| compound | symmetry | method | remark | result |
|---|---|---|---|---|
| monoclinic Pd5B2 (201)/MAX-phase V2GaC (0001) | - | ML-r2SCAN+rVV10 | this method failed a lab check | work of separation 4.55 J/m² |
| Te15.9Hf11.1Ga7.6O65.4 glass | - | ML-r2SCAN+rVV10 | a learned potential made the glass | formation energy -2.14 eV/atom |
| IrGe | Imm2 | ML-r2SCAN meta-GGA | - | plasma frequency 4.16 eV |
| VB4S7 | Cmcm | ML-r2SCAN+U | - | mean electron effective mass 3.1 m_e |